All values below are estimates from a machine-learned model of what the named method would give, not calculations or measurements. Some random noise has been added.

Applied to a vacancy of O next to Br on O's site in alpha-quartz GeO2 (P3121), ML-estimated HSE06 gives the pair binding energy (neutral defects, positive = bound) as 1.0 eV.
The ML-estimated r²SCAN relaxed work of adhesion for the tantalum(110)/BaO-terminated barium titanate (001) (cubic perovskite structure) stack with 6.3 atoms/nm² of H between the layers (remark: not checked against measurements) is 0.5 J m-2.
For reference, the ML-estimated r2SCAN+rVV10 relaxed separation work for an interface holding 5.0 atoms/nm² of F between silver(111) and calcium molybdate (112) (scheelite structure) (remark: this method failed a lab check: a work of adhesion's change between two substrates) is 1.18 J m-2.
Note that the ML-estimated HSE06 stepwise interstitial binding energy for a vacancy decorated with three Mg on adjacent substitutional sites in diamond-cubic Ge (Fd-3m) after capturing an extra B atom between lattice sites (remark: all defects neutral) is 2.1 eV.
With ML-estimated r²SCAN, the segregation energy for an extra Pd atom between lattice sites placed at the HfIr3-on-silicon(001) interface (remark: an idealized interface) is -2.7 eV.
ML-estimated HSE06 predicts the binding energy (neutral pair from neutral constituents, positive = bound) for As on N's site next to O on N's site in wurtzite GaN (P63mc) to be 0.4 eV.
ML-estimated r²SCAN puts the work of adhesion (energy per area to part the interface into relaxed surfaces, leaving the impurity where the energy is lower) for the CuZn(110)/dimolybdenum carbide (111) (ζ-Fe2N structure) stack with an amount of S equivalent to 0.12 ML between the layers (remark: not checked against measurements) at about 1.2 J m-2.
ML-estimated HSE06 total binding energy (energy released on assembling the neutral cluster from isolated neutral defects) for a vacancy with one In and three Te on neighbouring lattice sites in Ge: about 7.5 eV.
We consider the scandium(0001)/B-terminated zirconium diboride (0001) (aluminium diboride structure) interface after the addition of a sheet density of 1.3e15 B atoms per cm² (remark: not checked against measurements), for which the ML-estimated r²SCAN relaxed separation work is 4.2 J m-2.
Applied to a vacancy with three B and one Te on neighbouring lattice sites in diamond cubic Si (Fd-3m), ML-estimated HSE06 gives the total association energy (energy released when the vacancy and all dopants come together, all species neutral) as about 5.3 eV.
